Output of a DFT surrogate for materials that may not exist (not calculations).

1. monoclinic CsSb2F11 (P21/c): ML-HSE06 predicted energy gap 7.3 eV
2. amorphous Ta0.72Lu0.18Al0.1O2.22: ML-r²SCAN+rVV10 (remark: a learned potential made the glass) modulus of elasticity in tension 96 GPa
3. film of a-MgO0.86N0.1 on 4H-SiC: ML-r²SCAN with hybrid band edges (remark: a learned potential made the glass; this method failed a lab check) conduction-edge offset (barrier for electrons) -0.8 eV
4. tetragonal Rh5PtAl4 (105) (P4/mmm): ML-r²SCAN electron work function 5.0 eV
5. monoclinic MgRh3As4 (P2/m): ML-r²SCAN incompressibility 133 GPa
6. SiC(11−20) (4H structure)–Ru(0001) interface: ML-r²SCAN+rVV10 with HSE06 band edges n-SBH 1.6 eV
7. tetragonal Lu2MnO2Se2 (P-4m2): ML-r²SCAN formation enthalpy -2.6 eV/atom
8. cubic Mg3CdS4 (P-43m), antisite Cd on the S sublattice: ML-HSE06 (remark: further charges may be stable) charge-state transition level (0/+1) referenced to the VBM 2.7 eV